# Surrogate-model predictions for known or invented materials (not calculations)

Formula  Space group  Case  Method  Phonon frequency at which cumulative κ_lat reaches 90% of the total [1/cm]
monoclinic IrMg6Li2O14  C2/c  evaluated at temperature T = 300 K  ML-DFT-r2SCAN  186